Estimates for ideal, clean interfaces

## P63/mmc CrSb(10-10) on top of Fm-3m ZrN(100)
ML-estimated r²SCAN+rVV10 results
work of separation: 1.5 J/m2

## Ti-terminated Ti2AlC(0001) with a Pt(001) overlayer
ML-estimated r²SCAN+rVV10 results
remark: this method has passed no lab check, and failed one on pairs that react
work of separation: 6.9 J/m2

## P63/mmc Ta4AlC3(0001) on P63/mmc Na3Sb(0001)
ML-estimated r²SCAN+rVV10 results
remark: this method failed a lab check: work of separation
work of separation: 1.3 J/m2

## Cmc21 BaZnF4(010) on top of Fm-3m Na2Se(111)
ML-estimated r²SCAN+rVV10 results
work of separation: 0.5 J/m2

## Cmcm ZrTe5(010) on P6/mmm ThNi2(10-11)
ML-estimated r²SCAN+rVV10 results
work of separation: 1.6 J/m2

## Im-3m Mo(111) on top of I41md NbP(103)
ML-estimated r²SCAN+rVV10 results
work of separation: 3.6 J/m2

## C2/m TiO(201) on top of Fm-3m ScSb(100)
ML-estimated r²SCAN+rVV10 results
work of separation: 1.8 J/m2

## P6/mmm HfB2(10-11) on P63/mcm Y5Ge3(10-10)
ML-estimated r²SCAN+rVV10 results
work of separation: 3.1 J/m2

## Cmc21 MoP2(010) on top of Pm-3m Na3OCl(110)
ML-estimated r²SCAN+rVV10 results
remark: this method failed a lab check: work of separation
work of separation: 0.5 J/m2

## P4/nmm PrOI(001) on top of Pnma SnSe(100)
ML-estimated r²SCAN+rVV10 results
work of separation: 0.2 J/m2

## I4/mcm SrS2(001) on Pm-3m BaSnO3(100)
ML-estimated r²SCAN+rVV10 results
work of separation: 0.9 J/m2

## I4/mcm Cr5B3(001) on top of I-42m Cu2CdSnS4(001)
ML-estimated r²SCAN+rVV10 results
remark: this method failed a lab check: work of separation
work of separation: 3.4 J/m2

## P-62m Pd2Ge(10-10) on top of P42/mnm RuO2(100)
ML-estimated r²SCAN+rVV10 results
work of separation: 1.8 J/m2

## P6/mmm LaZn5(10-10) on top of P-3m1 TiTe2(0001)
ML-estimated r²SCAN+rVV10 results
work of separation: 1.4 J/m2

## I4/mmm TiAl3(001) on top of Fm-3m ErAs(100)
ML-estimated r²SCAN+rVV10 results
work of separation: 1.9 J/m2

## Fd-3m HfMo2(111) on top of P63/mmc Zn(0001)
ML-estimated r²SCAN+rVV10 results
work of separation: 3.5 J/m2

## Fm-3m Ag(100) on top of Cmmm Nb5B6(010)
ML-estimated r²SCAN+rVV10 results
work of separation: 2.8 J/m2

## P21/m Nb2Se3(10-1) on top of Fm-3m SrCl2(110)
ML-estimated r²SCAN+rVV10 results
remark: this method failed a lab check: work of separation
work of separation: 0.4 J/m2

## I-42d SiO2(001) on top of P3121 AlAsO4(01-12)
ML-estimated r²SCAN+rVV10 results
work of separation: 2.3 J/m2

## P-6m2 WC(11-20) on top of Pm-3m ZrIr3(110)
ML-estimated r²SCAN+rVV10 results
work of separation: 5.4 J/m2

## Sr(001) on TiAl-ended Ti3AlN(111) (antiperovskite structure)
ML-estimated r²SCAN+rVV10 results
remark: this method has passed no lab check, and failed one on pairs that react
work of separation: 1.6 J/m2

## Pna21 ZnGeN2(010) on R-3m CaCN2(01-12)
ML-estimated r²SCAN+rVV10 results
work of separation: 1 J/m2

## P6/mmm ThNi2(10-11) on P3121 GeO2(10-11)
ML-estimated r²SCAN+rVV10 results
remark: this method failed a lab check: work of separation
work of separation: 2.9 J/m2

## Pbam Pb3O4(110) on top of Immm K2PtS2(011)
ML-estimated r²SCAN+rVV10 results
work of separation: 0.8 J/m2